1. LiZrNiCa (space group F-43m): ML-HSE06 predicted VBM–CBM gap 0.00 eV
2. CsZnSnCl5 (space group C2/c): ML-HSE06 predicted VBM–CBM gap 3.67 eV
3. GaCu2Si2O8 (space group I4_1/a): ML-DD-RSH-CAM with spin-orbit coupling predicted VBM–CBM gap 3.19 eV
4. RbBa2HfNbO7 (space group P4/mmm): ML-HSE06 predicted VBM–CBM gap 3.15 eV
5. CsZnInAs2 (space group C2/m): ML-GW (G₀W₀@r2SCAN) predicted VBM–CBM gap 1.12 eV
6. Mn3(HSeO4)(SeO4) (space group P1): ML-HSE06 predicted VBM–CBM gap 3.91 eV
7. zinc indium palladium selenide (Zn3In10Pd2Se20) (space group Cc): ML-DD-RSH-CAM with spin-orbit coupling predicted VBM–CBM gap 1.50 eV
8. K3BaSc4AsSe7 (space group Cm): ML-HSE06 predicted VBM–CBM gap 1.50 eV
9. Na7Ba4CaMg4GeO4(PO4)7 (space group P1): ML-HSE06 predicted VBM–CBM gap 6.23 eV
10. barium gallium tin nitride (Ba2GaSnN) (space group P2_1/m): ML-HSE06 predicted VBM–CBM gap 0.14 eV
11. RbCrGeSe2S2 (space group Cm): ML-HSE06 predicted VBM–CBM gap 2.19 eV
12. magnesium metasilicate (space group R32): ML-HSE06 predicted VBM–CBM gap 7.56 eV
13. rubidium nickel molybdenum fluoride (Rb3NiMoF11) (space group P-1): ML-HSE06 predicted VBM–CBM gap 2.96 eV
14. rubidium lanthanum cerium selenide (Rb3LaCe2Se6) (space group C2/m): ML-QSGW predicted VBM–CBM gap 4.30 eV
15. strontium neodymium oxide (Sr21Nd6O26) (space group I4/mmm): ML-HSE06 (remark: 4f levels left out) predicted VBM–CBM gap 0.00 eV
16. Mn3TeS2 (space group Ibam): ML-QSGW predicted VBM–CBM gap 3.17 eV
17. Ba6Bi2PN (space group P2_1/c): ML-HSE06 predicted VBM–CBM gap 1.18 eV
18. K2NaO(NO3) (space group Pca2_1): ML-GW (G₀W₀@r2SCAN) predicted VBM–CBM gap 4.84 eV
19. Fr2Ga2P2O (space group C2/m): ML-HSE06 predicted VBM–CBM gap 2.09 eV
20. copper vanadium nitride (CuVN4) (space group C2/c): ML-HSE06 predicted VBM–CBM gap 0.84 eV
21. mercury molybdenum oxide (Hg3MoO6) (space group P-1): ML-HSE06 predicted VBM–CBM gap 2.41 eV
22. CuMg2GaSe4 (space group I-42m): ML-HSE06 predicted VBM–CBM gap 2.21 eV
23. SnGeTe3 (space group P-31m): ML-HSE06 predicted VBM–CBM gap 0.00 eV
24. SbNOF6 (space group R3): ML-HSE06 predicted VBM–CBM gap 4.91 eV